Machine-learned estimates follow: all values approximate what the named method would give, and none is a calculation or measurement. Some random noise has been added.

The surrogate DFT-HSE06 data give the binding energy (positive if they attract) (between neutral defects) for a copper–gallium defect pair (Cu<sub>i</sub>–Ga<sub>Si</sub>) in zincblende SiGe (chemically ordered alloy) as about 1.58 eV.
Surrogate DFT-r2SCAN energy of segregation (dopant at the optimal interface site minus dopant in the semiconductor) for Sb on a host lattice site at the interface between Sc5Si3 and Ge(100) (remark: an idealized interface): about -1.6 eV.
Estimated relaxed separation work (lower of the values for leaving the impurity on the film or on the substrate) for Ta(110) on LiYF4(101) (scheelite type) with N at 0.92 monolayer coverage between them (remark: this method failed a lab check: a work of adhesion's change between two substrates) (surrogate r2SCAN+rVV10): 0.8 J m-2.
Note on the Na–Nb complex (Na_i–Nb_i) in diamond cubic Si: binding energy of the complex (isolated defects minus complex) for neutral pair from neutral constituents with surrogate DFT-HSE06 is 0.7 eV.
For the work of separation (relaxed, with the impurity staying on whichever surface gives the lower energy) of the Pd(001)/SnO2(101) (rutile type) junction incorporating H at an areal density of 3.1 nm^-2 (remark: not checked against measurements), surrogate DFT-r2SCAN yields about 1.3 J m-2.
The surrogate DFT-HSE06 number for the binding energy (energy released on pairing) for neutral defects of a C–Zr defect pair (C_i–Zr_i) in zinc-blende ZnSe (F-43m) is about 3.9 eV.
Entry for the Pt(111)/SiO2(001) (α-cristobalite structure) interface with Mg at a dose of 1.0e15 cm^-2 (remark: this method failed a lab check: a work of adhesion's change between two substrates): surrogate r2SCAN+rVV10 film-substrate work of separation (including relaxation, with the impurity remaining on the surface where it is more stable) = 2.4 J m-2.
In this work, the dopant segregation energy (best interface site relative to the semiconductor interior, negative if the interface is preferred) for Se at a site normally held by Si at an interface site in the VGe2/Si(100) stack (remark: an idealized interface) at the surrogate DFT-r2SCAN level is -2.4 eV.
System: an interface between VPt3 (relaxed from COD 2311011) and SiGe(100) containing the Ta interstitial (remark: an idealized interface); functional: surrogate DFT-r2SCAN; best-site segregation energy (interface minus semiconductor interior): about -3.51 eV.
Question: For interstitial Nb sitting between the Au2Ga film and the Si(100) surface (remark: an idealized interface), what is the bulk-to-interface segregation energy in surrogate DFT-r2SCAN? Answer: -1.7 eV.
With exchange and correlation described by surrogate DFT-r2SCAN, the relaxed separation work (lower of the values for leaving the impurity on the film or on the substrate) for N-terminated TaN(11-21) (ε-TaN structure) coated with Ni(001), with an amount of N equivalent to 1/2 ML at the boundary (remark: not checked against measurements) is 2.2 J m-2.
